1. Ca4 Ir3 O10 (space group P2₁/c), point defect Va(O) (q = 0), under oxygen-rich conditions: ML-r2SCAN formation energy before relaxation 3.91 eV